Ge3 O8 Zn2 (space group #186) by ML-HSE06 → optical permittivity ε_opt 3.63
Ba3Ni2BiP3O15 (space group P21/c) by ML-r2SCAN+U → hole mass 12.7 m_e
amorphous Te56Al18Nb15La11 oxide by ML-r2SCAN+rVV10 (remark: a learned potential made the glass) → elastic modulus 56 GPa
GdSi on 4H-SiC(0001) by ML-r2SCAN → specific interfacial energy 1.94 J/m^2
Ti(SO4)2 (space group Pnma) by ML-r2SCAN → high-frequency dielectric constant ε∞ (r2SCAN) 3.56
Ca2InSnP (space group P21/m) by ML-r2SCAN → rigidity modulus 19.6 GPa
TlSc3O6 (space group Ia-3), (111) surface, from the bulk band edges by ML-r2SCAN → E_vac − E_VBM 6.50 eV
ordered Cd0.875Zn0.125Te (space group #216), substitutional F on the Te site, optimal growth conditions for forming the defect by ML-r2SCAN+rVV10 with HSE06 band edges (remark: further charges may be stable) → formation energy for EF in the middle of the band gap 1.41 eV
Hf1 O4 Th1 (space group #11), Hf vacancy defect by ML-r2SCAN with HSE06 band edges (remark: further charges may be stable) → (0/+1) donor level above the valence band 1.06 eV
Cd3 Ge1 S2 Te5 (space group #1) by ML-r2SCAN+rVV10 → estimated bandgap 0.79 eV
Bi2 I1 La1 O4 (space group #123), (001) face, from the bulk band edges by ML-r2SCAN → E_vac − E_VBM 6.83 eV
interface of Al0.75Ga0.25As0.9375P0.0625 with In0.3125Ga0.6875As0.75P0.25, strained to InP (001) by ML-HSE06+SOC (remark: this method failed a lab check) → valence band step from the second layer to the first layer -0.28 eV